Estimated by a model fitted to DFT

compound; symmetry; system; functional; result
wurtzite AlN; P63mc; As on N's site next to interstitial Cl; ML-DFT-HSE06; binding energy of the complex for As(N)⁰ + Cl(i)¹⁺ -> (As(N)–Cl(i))¹⁺ (energy released on pairing) 0.53 eV
rhombohedral perovskite lanthanum aluminate; -; (Cd(La)–Ta(La)) defect complex; estimated DFT-HSE06; binding energy of the complex for Cd(La)⁰ + Ta(La)²⁺ -> (Cd(La)–Ta(La))²⁺ (energy released on pairing) 0.3 eV
wurtzite BeO; P63mc, no. 186; silver atom occupying a beryllium lattice site neighboring a magnesium atom occupying a beryllium lattice site; ML-estimated DFT-HSE06; binding energy of the complex for Ag(Be)¹⁻ + Mg(Be)⁰ -> (Ag(Be)–Mg(Be))¹⁻ (energy released on pairing) 0.07 eV
wurtzite gallium nitride; -; (Hf(Ga)–S(N)) defect complex; estimated DFT-HSE06; binding energy of the complex for Hf(Ga)¹⁺ + S(N)¹⁺ -> (Hf(Ga)–S(N))²⁺ (energy released on pairing) -0.75 eV
zinc-blende GaAs; F-43m; Si on As's site next to interstitial F; estimated DFT-HSE06; binding energy of the complex for Si(As)¹⁻ + F(i)¹⁺ -> (Si(As)–F(i))⁰ (energy released on pairing) 0.92 eV
h-boron nitride; -; (K(B)–V(N)) defect complex; ML-predicted DFT-HSE06; binding energy of the complex for K(B)²⁻ + V(N)¹⁺ -> (K(B)–V(N))¹⁻ (energy released on pairing) 6.41 eV
beta-silicon nitride; P63/m; (Sr(Si)–O(i)) defect complex; ML-predicted DFT-HSE06; binding energy of the complex for Fermi energy at the conduction band edge (energy released on pairing) -0.96 eV
diamond-cubic Ge; Fd-3m; Mn on Ge's site next to interstitial F; ML-estimated DFT-HSE06; binding energy of the complex for neutral pair from neutral constituents (energy released on pairing) 0.9 eV
monoclinic zirconia; -; (La(Zr)–Na(Zr)) defect complex; estimated DFT-HSE06; binding energy of the complex for La(Zr)⁰ + Na(Zr)¹⁻ -> (La(Zr)–Na(Zr))¹⁻ (energy released on pairing) 0.93 eV
zinc-blende InP; F-43m; Si on In's site next to Ta on In's site; surrogate DFT-HSE06; binding energy of the complex for Si(In)¹⁺ + Ta(In)⁰ -> (Si(In)–Ta(In))¹⁺ (energy released on pairing) 0.04 eV
m-hafnium oxide; -; (Na(Hf)–Si(Hf)) defect complex; ML-predicted DFT-HSE06; binding energy of the complex for Na(Hf)¹⁺ + Si(Hf)⁰ -> (Na(Hf)–Si(Hf))¹⁺ (energy released on pairing) 1.44 eV
2H-tungsten diselenide; -; (Nb(W)–Se(i)) defect complex; ML-predicted DFT-HSE06; binding energy of the complex for neutral pair from neutral constituents (energy released on pairing) 0.39 eV
zincite (zinc oxide); -; (Al(Zn)–N(O)) defect complex; ML-estimated DFT-HSE06; binding energy of the complex for Al(Zn)¹⁺ + N(O)¹⁻ -> (Al(Zn)–N(O))⁰ (energy released on pairing) 0.85 eV
cubic BAs; F-43m; Ca on B's site next to P on B's site; ML-DFT-HSE06; binding energy of the complex for Fermi energy at mid-gap (energy released on pairing) 0.99 eV
α-quartz SiO2; P3221; Sc on Si's site next to interstitial F; ML-predicted DFT-HSE06; binding energy of the complex for neutral pair from neutral constituents (energy released on pairing) 1.67 eV
hafnon (hafnium silicate); -; (C(Hf)–Fe(Si)) defect complex; ML-predicted DFT-HSE06; binding energy of the complex for C(Hf)²⁻ + Fe(Si)²⁻ -> (C(Hf)–Fe(Si))⁴⁻ (energy released on pairing) 0.42 eV
quartz-type germanium dioxide; -; (S(O)–Sr(Ge)) defect complex; estimated DFT-HSE06; binding energy of the complex for neutral pair from neutral constituents (energy released on pairing) 2.72 eV
bixbyite indium oxide; -; (Cl(O)–La(In)) defect complex; estimated DFT-HSE06; binding energy of the complex for Cl(O)¹⁺ + La(In)⁰ -> (Cl(O)–La(In))¹⁺ (energy released on pairing) -0.02 eV
tetragonal rutile tin dioxide; -; (Al(Sn)–Fe(Sn)) defect complex; ML-predicted DFT-HSE06; binding energy of the complex for Al(Sn)⁰ + Fe(Sn)¹⁺ -> (Al(Sn)–Fe(Sn))¹⁺ (energy released on pairing) 0.59 eV
4H-silicon carbide; P63mc; (S(Si)–H(i)) defect complex; estimated DFT-HSE06; binding energy of the complex for Fermi energy at the conduction band edge (energy released on pairing) 0.79 eV
romarchite (tin monoxide); -; (Ge(Sn)–Na(Sn)) defect complex; ML-predicted DFT-HSE06; binding energy of the complex for Ge(Sn)⁰ + Na(Sn)¹⁻ -> (Ge(Sn)–Na(Sn))¹⁻ (energy released on pairing) 0.08 eV
diamond cubic Si; Fd-3m; interstitial Be next to interstitial N; estimated DFT-HSE06; binding energy of the complex for Fermi energy at the valence band edge (energy released on pairing) 1.29 eV
cubic diamond (carbon); -; defect pair of a Pd substitutional and a vanadium interstitial; estimated DFT-HSE06; binding energy of the complex for Pd(C)⁰ + vanadium(i)²⁺ -> (Pd(C)–vanadium(i))²⁺ (energy released on pairing) 2.18 eV
zinc-blende ZnS; F-43m; (F(i)–H(i)) defect complex; ML-DFT-HSE06; binding energy of the complex for neutral pair from neutral constituents (energy released on pairing) 3.33 eV